The numbers that follow are not calculations or measurements: all are machine-learned estimates of what the specified method would give. Some random noise has been added.

For a single Al atom replacing Ge at the interface that Ge(001) forms with Ca₅Ge₃ (remark: an idealized interface), the dopant segregation energy (best interface site relative to the semiconductor interior, negative if the interface is preferred) expected from ML-r2SCAN meta-GGA is about -0.9 eV.
Turning to an iron interstitial complexed with an aluminum interstitial in CdTe, the ML-HSE06 hybrid DFT binding energy (positive if they attract) (between neutral defects) amounts to 2.1 eV.
With ML-HSE06 hybrid DFT, the binding energy (positive if they attract) (between neutral defects) for H on Ge's site next to interstitial Ni in zinc-blende SiGe (F-43m, an ordered alloy) is 3.5 eV.
Note that the ML-HSE06 hybrid DFT pair binding energy for neutral pair from neutral constituents (isolated defects minus complex) for a pair made of P incorporated on the O sublattice and Mn in an interstitial position in monoclinic zirconia is 3.1 eV.
Here the neutral-interstitial binding energy for the complex formed when an interstitial C atom joins the vacancy-centred Sn3V cluster in Ge is given by ML-HSE06 hybrid DFT as 4.3 eV.
According to ML-HSE06 hybrid DFT, the binding energy for neutral pair from neutral constituents (positive = bound) for In incorporated on the Ge sublattice complexed with a vanadium interstitial defect in zinc-blende SiGe (chemically ordered alloy) equals about 1.42 eV.
For an interstitial C atom at the junction of a-Al₂Ti₂O₇ and Si(001) (remark: an idealized interface; a learned potential made the glass), we find the ML-r2SCAN meta-GGA segregation energy per dopant atom to be -1.1 eV.
In this work, the binding energy of the complex (neutral pair from neutral constituents, > 0 is attractive) for a pair made of chlorine in an interstitial position and vanadium in an interstitial position in Si-I at the ML-HSE06 hybrid DFT level is about 0.12 eV.
With exchange and correlation described by ML-r2SCAN+rVV10, the impurity-modified work of separation for TiN(001) deposited over 7.5 atoms of Zr per square nanometre on WC-ended W₂C(110) (remark: this method has passed no lab check, and failed one on pairs that react) is 2.2 J m⁻².
Checked the ML-HSE06 hybrid DFT complex binding energy (neutral defects, positive = bound) for a vacancy of O next to Si on O's site in wurtzite ZnO (P63mc) and got 1.80 eV.
ML-r2SCAN meta-GGA puts the work of separation for In(101)/MoSi-ended Mo₃Si(001) with 3.4e14 atoms/cm² of H between film and substrate (remark: not checked against measurements) at about 1.5 J m⁻².
The ML-r2SCAN+rVV10 prediction for the work of separation (relaxed, with the impurity staying on whichever surface gives the lower energy) of the interface between Sb(0001) and W₂C(111) containing a sheet density of 3.4e14 Ti atoms per cm² (remark: this method has passed no lab check, and failed one on pairs that react) is about 2.14 J m⁻².
